Surrogate-model predictions

According to ML-HSE, Ag on Hf's site next to Si on Hf's site in HfO2 (Pca21) has a binding energy for Fermi level at the host's own trapped hole's level (positive if bound) of 0.54 eV.